None of the values below was calculated or measured; each is a machine-learned estimate of what the named method would yield. Some random noise has been added.

The surrogate HSE functional places the binding energy (positive if they attract) (between neutral defects) for As on Ge's site next to Cl on Ge's site in diamond-cubic Ge (Fd-3m) at 1.1 eV.
In this work, the relaxed film-substrate work of separation for Pb(111) deposited over titanium at an areal density of 3.0 nm^-2 on baddeleyite-type ZrO2(-111) (remark: not checked against measurements) at the surrogate r²SCAN level is 0.8 J/m^2.
If surrogate r²SCAN is used for the Na (bcc)/Ge(111) interface with the Te_Ge substitutional defect (remark: an idealized interface), the resulting interface segregation energy (lowest-energy interface site minus semiconductor bulk site) is about -3.5 eV.
Turning to an interface holding sulfur at a coverage of 0.86 ML between Ru(0001) and Ta2C(01-12) (remark: not checked against measurements), the surrogate r²SCAN relaxed separation work (lower of the values for leaving the impurity on the film or on the substrate) amounts to about 2.8 J/m^2.
Property: relaxed work of separation (cost per unit area of detaching the film, with the impurity on the more favourable face); system: Bi(0001) bonded to Pd2Si(10-11) with 7.0 atoms/nm² of sulfur in between (remark: this method has passed no lab check, and failed one on pairs that react); surrogate r2SCAN+rVV10 value: 0.4 J/m^2.
With the surrogate r²SCAN functional, the relaxed work of separation (impurity left on the energetically preferred surface) for an interface holding a sheet density of 1.2e15 nitrogen atoms per cm² between Ru(0001) and β-silicon nitride-type Si3N4(10-10) (remark: not checked against measurements) works out to 1.6 J/m^2.
System: interstitial Na next to interstitial vanadium in zinc-blende ZnS (F-43m); functional: surrogate HSE; binding energy (positive if they attract) (between neutral defects): about 0.60 eV.
Within the surrogate HSE approximation, the association energy (positive = bound) for neutral defects for the Ru_i–Mn_i center in C-type Y2O3 takes the value 1.50 eV.
The entry for indium on a host lattice site where Al (fcc) meets Ge(111) (remark: an idealized interface) records the surrogate r²SCAN segregation energy (minimum dopant energy over interface sites minus its energy within the semiconductor) as -0.4 eV.
Method: surrogate HSE; property: E<sub>bind</sub> (positive = bound) for neutral defects; structure: the Au–Cu complex (Au<sub>i</sub>–Cu<sub>Ge</sub>) in zinc blende Si<sub>0.5</sub>Ge<sub>0.5</sub> (F-43m, an ordered alloy); value: 1.5 eV.
The surrogate r²SCAN work of adhesion (energy per area to part the interface into relaxed surfaces, leaving the impurity where the energy is lower) for Mo(110) deposited over silicon at 0.86 monolayer coverage on Nb2O5(111) (remark: not checked against measurements) is 0.5 J/m^2.
For the neutral-interstitial binding energy for the chlorine interstitial trapped by a vacancy whose nearest neighbours include four Ga in Si, the surrogate HSE value is 5.87 eV.
If surrogate r²SCAN is used for Ag(001) deposited over 6.8e14 atoms/cm² of nitrogen on W-terminated WC(0001) (remark: not checked against measurements), the resulting interfacial work of separation (both surfaces relaxed, impurity retained by the one that binds it more strongly) is 1.5 J/m^2.
Q: What is the surrogate r²SCAN best-site segregation energy (interface minus semiconductor interior) for a single scandium interstitial located at the Si(111)/LaIr5 boundary (remark: an idealized interface)? A: -2.6 eV.
When one gallium atom in place of a host Ge atom at the In/Ge(111) interface (remark: an idealized interface) is treated with surrogate r²SCAN, the interfacial dopant segregation energy is about -0.5 eV.
Within surrogate r²SCAN, the segregation energy (energy change on moving the dopant from inside the semiconductor to its most stable interface site) for substitutional phosphorus on the Si site at the SiGe(110) face beneath a layer of LaGe (remark: an idealized interface) comes to about -1.12 eV.
